Estimates, from a fitted model

For each compound: ML-estimated lattice thermal conductivity κ_L [W m⁻¹ K⁻¹]; ML-estimated atomic volume [Å³/atom]; ML-estimated heat of formation [eV/atom]
intermetallic Bi3Rh [Im-3], 1.79 26.9 -0.17
Ti0.96Y0.04GeCo2, 13.1 12.54 -0.58